Al2O3 with a Sr3Ru metal gate; ML-r2SCAN (remark: a learned potential made the glass; this method failed a lab check); eWF 3.25 eV
Cr(110)–Ta2C(01−12) (anti-CdI2 structure) interface; ML-r2SCAN+rVV10 (remark: this method failed a lab check); ideal work of separation (W_sep) 3.74 J/m^2
SiO2(10-10) (P3221)/LaP(100) (Fm-3m) heterointerface; ML-r2SCAN+rVV10 with HSE06 band edges; valence band discontinuity ΔE_v (positive if higher in SiO2) -4.08 eV
La6S23Bi [I41/amd]; ML-r2SCAN, quasi-harmonic to first order; r²SCAN orientation-averaged coefficient of linear thermal expansion at 300 K 11.6 ppm/°C
Sr3Ir4Ga2 [C2/m], (Ga_Sr + Sr_Ga) defect complex, charge: 0; ML-r2SCAN; defect formation energy E_form of a closely spaced antisite pair 2.29 eV
TiCoBi [F-43m], at 300 K; ML-r2SCAN; phonon thermal conductivity of the isotopically pure crystal 18.0 W m⁻¹ K⁻¹
melt-quenched amorphous CaO–GeO2–SiO2 (58 mol% CaO, 25 mol% GeO2, 17 mol% SiO2); ML-r2SCAN with HSE06's shift (remark: a learned potential made the glass; this method failed a lab check); estimated Tauc optical gap 5.06 eV
YNbN2 [Pnma], (210) surface; ML-r2SCAN; γ_surf 1.68 J/m^2
Y2SiO5(11-1) (C2/c)/GaAs(100) (F-43m) heterointerface; ML-r2SCAN+rVV10 with HSE06 band edges; valence band discontinuity ΔE_v (positive if higher in Y2SiO5) -3.84 eV
HfMo2/AlN(0001); ML-r2SCAN with HSE06 band edges (remark: this method failed a lab check); Schottky barrier height for electrons 3.05 eV
KSr2Nb3Ru8Pt5 [P4/mmm]; ML-r2SCAN; modulus of rigidity 47.8 GPa
melt-quenched amorphous TeO2–TiO2 (71 mol% TeO2, 29 mol% TiO2); ML-r2SCAN+rVV10 (remark: a learned potential made the glass); formation energy per atom -1.71 eV atom⁻¹